Output of a DFT surrogate (not first-principles results)

rhombohedral Y₂AgBiO₆ (R3, No. 146), point defect Br_{O} by ML-hybrid DFT (HSE06) (remark: further charges may be stable) -> (+/0) defect level above the top of the valence band 1.66 eV
rhombohedral GaAl₃O₆ (R3̄, No. 148), point defect Br_{O} by ML-r2SCAN with HSE06 band edges (remark: further charges may be stable) -> (+/0) defect level above the top of the valence band 5.99 eV